ML-r2SCAN with HSE06 band edges gives a titanium atom occupying a hafnium lattice site (Ti(Hf)) in HfMnO4 in P-1 (at the allowed chemical potentials that minimize its formation energy) (remark: further charges may be stable) a formation energy with the Fermi level at midgap of 0.8 eV.
ML-r2SCAN with HSE06 band edges gives a terbium atom occupying a dysprosium lattice site (Tb(Dy)) in A-type dysprosium oxide (at the allowed chemical potentials that minimize its formation energy) (remark: further charges may be stable) a formation energy with the Fermi level at midgap of 0.3 eV.
ML-r2SCAN with HSE06 band edges predicts that a cobalt interstitial defect (Co(i)) in CuRhO2 in R-3m (at the allowed chemical potentials that minimize its formation energy) (remark: further charges may be stable) has a formation energy with the Fermi level at midgap of 3.4 eV.
an ML model of the study of a defect (r2SCAN, against HSE06's band edges) predicts that a nitrogen atom occupying a sulfur lattice site (N(S)) in Pd6Ga2S9 in F222 (remark: further charges may be stable) has a ΔEf of the defect at midgap under optimal growth conditions for its formation of 3.2 eV.
an ML model of the study of a defect (r2SCAN, against HSE06's band edges) predicts that a hydrogen interstitial defect (H(i)) in Cd4Se3S in Pmn21 (remark: further charges may be stable) has a ΔEf of the defect at midgap under optimal growth conditions for its formation of 1.2 eV.
an ML model of the study of a defect (r2SCAN, against HSE06's band edges) predicts that Rh on Si's site in CdSiN2 in Pna21 (remark: further charges may be stable) has a ΔEf of the defect at midgap under optimal growth conditions for its formation of 5.3 eV.
ML-r2SCAN+rVV10 with HSE06 band edges predicts that a carbon atom occupying an arsenic lattice site (C(As)) in GeSi2As3 in C2/m (at the allowed chemical potentials that minimize its formation energy) (remark: further charges may be stable) has a formation energy with the Fermi level at midgap of 2.1 eV.
an ML model of the study of a defect (r2SCAN, against HSE06's band edges) predicts that an oxygen self-interstitial (O(i)) in CaPtO3 in Pnma (remark: further charges may be stable) has a ΔEf of the defect at midgap under optimal growth conditions for its formation of 3.1 eV.
ML-r2SCAN with HSE06 band edges predicts that a carbon atom occupying an oxygen lattice site (C(O)) in silica in I-42d (at the allowed chemical potentials that minimize its formation energy) (remark: further charges may be stable) has a formation energy with the Fermi level at midgap of 4.2 eV.
ML-r2SCAN+rVV10 with HSE06 band edges gives La on Hg's site in HgCd2S3 in Cc (in the growth that favours it most) (remark: further charges may be stable) a formation energy with the Fermi level at midgap of 1.0 eV.
an ML model of the study of a defect (r2SCAN, against HSE06's band edges) gives a calcium atom occupying a strontium lattice site (Ca(Sr)) in Sr2IrTaO6 in I4/m (remark: further charges may be stable) a ΔEf of the defect at midgap under optimal growth conditions for its formation of 0.2 eV.
ML-r2SCAN with HSE06 band edges gives a tin self-interstitial (Sn(i)) in Sr2PbSnO6 in P21/c (at the allowed chemical potentials that minimize its formation energy) (remark: further charges may be stable) a formation energy with the Fermi level at midgap of 3.0 eV.
ML-r2SCAN with HSE06 band edges predicts that a selenium atom occupying an oxygen lattice site (Se(O)) in NiO4 in P21/c (at the allowed chemical potentials that minimize its formation energy) (remark: further charges may be stable) has a formation energy with the Fermi level at midgap of 2.4 eV.
ML-r2SCAN+rVV10 with HSE06 band edges gives Te vacancy in In3SbTe2 in P3m1 (in the growth that favours it most) (remark: further charges may be stable) a formation energy with the Fermi level at midgap of 1.4 eV.
ML-r2SCAN with HSE06 band edges predicts that a sodium monovacancy (V(Na)) in sodium metaphosphate in R-3m (at the allowed chemical potentials that minimize its formation energy) (remark: further charges may be stable) has a formation energy with the Fermi level at midgap of -0.8 eV.
ML-r2SCAN with HSE06 band edges predicts that a holmium atom occupying a zinc lattice site (Ho(Zn)) in Mg3Zn2O5 in Cmc21 (at the allowed chemical potentials that minimize its formation energy) (remark: further charges may be stable) has a formation energy with the Fermi level at midgap of 0.1 eV.
ML-r2SCAN with HSE06 band edges predicts that a nitrogen atom occupying an oxygen lattice site (N(O)) in K2Na4Be2O5 in P42/mnm (at the allowed chemical potentials that minimize its formation energy) (remark: further charges may be stable) has a formation energy with the Fermi level at midgap of 1.8 eV.
an ML model of the study of a defect (r2SCAN+rVV10, against HSE06's band edges) gives an antimony atom occupying a silicon lattice site (Sb(Si)) in SiSeS in P21/c (remark: further charges may be stable) a ΔEf of the defect at midgap under optimal growth conditions for its formation of 1.3 eV.
ML-r2SCAN with HSE06 band edges predicts that a lithium atom occupying a calcium lattice site (Li(Ca)) in CaY2S4 in Pnma (at the allowed chemical potentials that minimize its formation energy) (remark: further charges may be stable) has a formation energy with the Fermi level at midgap of 0.5 eV.
an ML model of the study of a defect (r2SCAN, against HSE06's band edges) gives a fluorine interstitial defect (F(i)) in samarium stannate in P21/c (remark: further charges may be stable) a ΔEf of the defect at midgap under optimal growth conditions for its formation of 1.2 eV.
an ML model of the study of a defect (r2SCAN+rVV10, against HSE06's band edges) predicts that a boron interstitial defect (B(i)) in lead sulfide in Fm-3m (remark: further charges may be stable) has a ΔEf of the defect at midgap under optimal growth conditions for its formation of 2.1 eV.
ML-r2SCAN with HSE06 band edges gives an erbium atom occupying a magnesium lattice site (Er(Mg)) in MgTi2O2(PO4)2 in P21/c (at the allowed chemical potentials that minimize its formation energy) (remark: further charges may be stable) a formation energy with the Fermi level at midgap of -0.1 eV.
ML-r2SCAN+rVV10 with HSE06 band edges predicts that a carbon atom occupying a silicon lattice site (C(Si)) in NaCuZnSiTe4 in I-4 (at the allowed chemical potentials that minimize its formation energy) (remark: further charges may be stable) has a formation energy with the Fermi level at midgap of 2.8 eV.
ML-r2SCAN+rVV10 with HSE06 band edges gives a sulfur monovacancy (V(S)) in Sr2SnSe2S2 in P21/m (at the allowed chemical potentials that minimize its formation energy) (remark: further charges may be stable) a formation energy with the Fermi level at midgap of 1.0 eV.
an ML model of the study of a defect (r2SCAN, against HSE06's band edges, with one trapped carrier's self-interaction removed) gives K on Ba's site in Ba3Te2O9 in P63/mmc (remark: further charges may be stable) a ΔEf of the defect at midgap under optimal growth conditions for its formation of 0.4 eV.
ML-r2SCAN with HSE06 band edges gives a barium atom occupying a lanthanum lattice site (Ba(La)) in La4Hf3O12 in P1 (at the allowed chemical potentials that minimize its formation energy) (remark: further charges may be stable) a formation energy with the Fermi level at midgap of -0.1 eV.
an ML model of the study of a defect (r2SCAN, against HSE06's band edges) gives a hydrogen interstitial defect (H(i)) in BaLi3Te4P3S3 in Pnma (remark: further charges may be stable) a ΔEf of the defect at midgap under optimal growth conditions for its formation of 1.4 eV.
ML-r2SCAN with HSE06 band edges gives a beryllium monovacancy (V(Be)) in chalcopyrite BeGeAs2 (at the allowed chemical potentials that minimize its formation energy) (remark: further charges may be stable) a formation energy with the Fermi level at midgap of 1.5 eV.
ML-r2SCAN with HSE06 band edges gives a thallium antisite on the silver site (Tl(Ag)) in Tl2Ag2NpS4 in C2/m (at the allowed chemical potentials that minimize its formation energy) (remark: further charges may be stable) a formation energy with the Fermi level at midgap of 0.7 eV.
an ML model of the study of a defect (r2SCAN+rVV10, against HSE06's band edges) gives a fluorine atom occupying an oxygen lattice site (F(O)) in carbon dioxide in P42/mnm (remark: further charges may be stable) a ΔEf of the defect at midgap under optimal growth conditions for its formation of 2.3 eV.
ML-r2SCAN+rVV10 with HSE06 band edges gives an aluminum atom occupying a cadmium lattice site (Al(Cd)) in Cd3S2Se in Cc (at the allowed chemical potentials that minimize its formation energy) (remark: further charges may be stable) a formation energy with the Fermi level at midgap of -0.6 eV.
ML-r2SCAN with HSE06 band edges predicts that interstitial Ru in Cu3PSe3S in Cm (in the growth that favours it most) (remark: further charges may be stable) has a formation energy with the Fermi level at midgap of 3.3 eV.